{"formula": "triclinic Bi₃ScSe₆", "sg": "P1̄", "xc": "ML-DFT-r2SCAN", "isotopically pure average lattice thermal conductivity at room temperature (r2SCAN, BTE) [W/mK]": 0.7}
{"formula": "orthorhombic BaCa₂GaN₃ (0 1 0)", "sg": "Cmcm", "case": "from the bulk band edges", "xc": "ML-DFT-r2SCAN", "ionization potential (IP) [eV]": 2.3}
{"formula": "BaTiSn2O6", "sg": "P212121", "xc": "ML-DFT-HSE06", "predicted band-gap energy [eV]": 2.8}
{"formula": "FeC2O4·2H2O", "sg": "C2/c", "xc": "ML-r2SCAN+U and HSE06", "low-frequency dielectric constant": 5.0}
{"formula": "CdIn28Sn2Bi4", "sg": "Pmm2", "xc": "ML-DFT-r2SCAN", "intraband plasma frequency [eV]": 5.3}
{"formula": "monoclinic Y₄GeAs₂Se (0 0 1)", "sg": "P2/m", "xc": "ML-DFT-r2SCAN", "surface energy γ [J m⁻²]": 1.1}
{"formula": "tetragonal Tl₂Ir₄Rh₉", "sg": "P422", "xc": "ML-DFT-r2SCAN", "predicted band-gap energy [eV]": 0.0}
{"formula": "tetragonal GePoO₄", "sg": "I4₁/a", "xc": "ML-DFT-r2SCAN", "compression modulus [GPa]": 173}
{"formula": "a-ZrTiLa (atomic ratio Zr:Ti:La = 64:19:17)", "xc": "ML-DFT-r2SCAN", "remark": "a learned potential made the glass", "density (d) [g/cm^3]": 6.2}
{"formula": "BaPbMoF7", "sg": "R-3m", "xc": "ML-DFT-HSE06", "predicted band-gap energy [eV]": 4.0}
{"formula": "CaCu2V2O8", "sg": "Cm", "xc": "ML-r2SCAN+U and HSE06", "low-frequency dielectric constant": 12}
{"formula": "monoclinic Cu₇Bi₈TeS₂₄", "sg": "C2/c", "xc": "ML-r2SCAN+rVV10", "remark": "without LO-TO splitting", "top zone-centre optical mode [cm-1]": 383}
{"formula": "β-Al₁.₂₅In₀.₅Ga₀.₂₅O₃–β-Al₁.₂₅Ga₀.₇₅O₃ heterointerface, coherently strained to (2̄01)-oriented β-Al₀.₂₅Ga₁.₇₅O₃", "xc": "an ML model of a dielectric-dependent hybrid+SOC", "remark": "this method failed a lab check", "conduction band discontinuity ΔEc (positive if higher in β-Al₁.₂₅Ga₀.₇₅O₃) [eV]": 0.5}
{"formula": "tetragonal CsDyS₄", "sg": "P4/nbm", "case": "As substituting for S", "xc": "ML-r2SCAN+rVV10 with HSE06 band edges", "remark": "further charges may be stable; 4f levels left out", "(0/1-) CTL above the VBM [eV]": 0.6}
{"formula": "K2Lu2HfO6", "sg": "C2/m", "xc": "ML-DFT-r2SCAN", "hole mass [m₀]": 2.7}
{"formula": "amorphous As70Y30 oxide", "xc": "ML-DFT-r2SCAN", "remark": "a learned potential made the glass", "formation energy per atom [eV atom⁻¹]": -2.4}